At the ML-r2SCAN+U level, C6H17Cl2N3O5Pt (P-1) shows a hole mass of 15.3 m_e.

At the ML-r2SCAN level, Zn4GeSiS4 (R3m) shows a hole mass of 0.55 m_e.